These calculated values have been blurred a little, so none is exact

Within approximate HSE06, the H_i defect next to the O monovacancy in polar orthorhombic HfO2 [Pca21] (remark: the atom fills the vacancy) is found to have a +3/+1 ionization level above the VBM of 2.3 eV.